Values estimated by a neural network for possibly hypothetical materials:

With ML-r2SCAN, we obtain for La5Ca (space group P-62m) a reflectance dip wavelength of 649 nm.
With ML-r2SCAN+rVV10 and r2SCAN, we obtain for Ag3NbTe2S2 (space group Cmm2) a C44 of 10 GPa.